Estimated by a model fitted to DFT

Q: What does surrogate r2SCAN+rVV10 give for a Nb(110)/TaN-terminated TaN(0001) (ε-TaN structure) stack (remark: this method has passed no lab check, and failed one on pairs that react)?
A: The work of separation (WoS) is 4.16 J/m^2.

Task: estimate the surrogate r2SCAN+rVV10 result for Pm-3m LaCd(100) on P41212 MgAs4(101) (remark: this method failed a lab check: work of separation).
Answer: work of interfacial separation 2.72 J/m^2

Task: estimate the surrogate r2SCAN+rVV10 result for the W(100) [Im-3m]/KN3(001) [I4/mcm] interface (remark: this method failed a lab check: work of separation).
Answer: work of interfacial separation 2.07 J/m^2

Q: What does surrogate r2SCAN+rVV10 give for the YB12(100) [Fm-3m]/Cs2SnCl6(100) [Fm-3m] interface (remark: this method failed a lab check: work of separation)?
A: The work of interfacial separation is 0.28 J/m^2.

Q: What does surrogate r2SCAN+rVV10 give for the Li(100) [Im-3m]/CaMg2N2(10-11) [P-3m1] interface (remark: this method failed a lab check: work of separation)?
A: The work of interfacial separation is 1.06 J/m^2.

Task: estimate the surrogate r2SCAN+rVV10 result for Fd-3m PrMg2(111) on P63/mmc Ti2AlC(0001).
Answer: work of interfacial separation 2.6 J/m^2

Task: estimate the surrogate r2SCAN+rVV10 result for the Ni3Sn4(100) [C2/m]/YB12(100) [Fm-3m] interface.
Answer: work of interfacial separation 2.62 J/m^2

Task: estimate the surrogate r2SCAN+rVV10 result for the NdGa2(0001) [P6/mmm]/NbN(100) [Fm-3m] interface.
Answer: work of interfacial separation 1.97 J/m^2